# Properties predicted by machine learning (not simulated directly)

Formula, Symmetry, Method, Remark, Predicted band gap [eV]
Nb2BiAl, P4/mmm, ML-r2SCAN, -, 0.0
trigonal Al2BZr, P3m1, ML-r2SCAN, -, 0.0
rhombohedral K2Ag3S2I, R-3m, ML-r2SCAN, -, 2.1
TiVMoCo, R3m, ML-r2SCAN, -, 0.0
triclinic In8ZrV(BO3)10, P1, ML-r2SCAN, -, 0.4
tetragonal HfTaSb, I4/mmm, ML-r2SCAN, -, 0.0
MoBO3, C2/c, ML-r²SCAN+U, -, 3.6
hexagonal Tb3CuAl3Ge2, P-62m, ML-r2SCAN, 4f levels left out, 0.0
cubic CsMnN2, Fd-3m, ML-r2SCAN, -, 0.0
C16H13BrAs2O3, Cc, ML-r²SCAN+rVV10, -, 3.3
monoclinic LiSbS2, P21/m, ML-r²SCAN+rVV10, -, 1.1
trigonal ordered InSn0.4Ge0.6Sb, P3m1, ML-r2SCAN, -, 0.0
monoclinic ZnHf2MoO8, P2/c, ML-r²SCANh, -, 3.6
hexagonal Rb2ZrTe2S5, P-6, ML-r²SCAN+rVV10, -, 1.0
orthorhombic AgS2, Pnnm, ML-vdW-DF3-opt2, -, 0.0
orthorhombic ordered ZrSb0.25As0.5P0.25, Imm2, ML-r2SCAN, -, 0.0